Estimates for ideal, clean interfaces

Q: What does ML-predicted r2SCAN+rVV10 give for InF3(11-20) [R-3c] on an AlSb(110) [F-43m] substrate?
A: The work of separation per unit area is 1.22 J/m2.

Q: What does ML-predicted r2SCAN+rVV10 give for Ca(001) on MoO2(010) (tugarinovite structure) (remark: this method has passed no lab check, and failed one on pairs that react)?
A: The interface separation energy is 2.63 J/m2.

Task: estimate the ML-predicted r2SCAN+rVV10 result for Im-3m Ta(100) on P6/mmm YB2(10-11).
Answer: work of separation per unit area 3.51 J/m2

Q: What does ML-predicted r2SCAN+rVV10 give for Cmcm ScSi(111) on Fm-3m HfC(100)?
A: The work of separation per unit area is 2.17 J/m2.

Task: estimate the ML-predicted r2SCAN+rVV10 result for C2/m TiO(20-1) on Fm-3m NaCl(100) (remark: this method failed a lab check: work of separation).
Answer: work of separation per unit area 0.61 J/m2

Task: estimate the ML-predicted r2SCAN+rVV10 result for Nb(110) [Im-3m] on a MgAu(110) [Pm-3m] substrate.
Answer: work of separation per unit area 3.25 J/m2

Task: estimate the ML-predicted r2SCAN+rVV10 result for the MgTiO3(0001)/La(111) interface (remark: this method failed a lab check: a work of adhesion's change between two substrates).
Answer: interface separation energy 1.38 J/m2

Task: estimate the ML-predicted r2SCAN+rVV10 result for R-3m PtCoO2(0001) on F-43m GaSb(111)B (remark: this method failed a lab check: work of separation).
Answer: work of separation per unit area 4.2 J/m2

Task: estimate the ML-predicted r2SCAN+rVV10 result for BaSnO3(100) [Pm-3m] on an YSF(10-10) [P63/mmc] substrate.
Answer: work of separation per unit area 0.81 J/m2

Task: estimate the ML-predicted r2SCAN+rVV10 result for LiI(111) [Fm-3m] on a Sb2TeSe2(0001) [R3m] substrate.
Answer: work of separation per unit area 0.29 J/m2

Q: What does ML-predicted r2SCAN+rVV10 give for P21/m HfTe3(001) on Fm-3m RbCl(110) (remark: this method failed a lab check: work of separation)?
A: The work of separation per unit area is 0.24 J/m2.

Q: What does ML-predicted r2SCAN+rVV10 give for Ca(110) [Fm-3m] on a ScGe2(021) [Cmcm] substrate?
A: The work of separation per unit area is 2.11 J/m2.

Task: estimate the ML-predicted r2SCAN+rVV10 result for Pnma HfSi(001) on Pnnm Ti2Se(110).
Answer: work of separation per unit area 3.04 J/m2

Task: estimate the ML-predicted r2SCAN+rVV10 result for WN(0001) [P-6m2] on a Pd2B(101) [Pnnm] substrate.
Answer: work of separation per unit area 4.97 J/m2

Q: What does ML-predicted r2SCAN+rVV10 give for Al4C3(0001) [R-3m] on a PbTiO3(100) [Pm-3m] substrate?
A: The work of separation per unit area is 1.62 J/m2.

Task: estimate the ML-predicted r2SCAN+rVV10 result for Pnma PbBr2(100) on Ia-3 AgSbF6(100).
Answer: work of separation per unit area 0.33 J/m2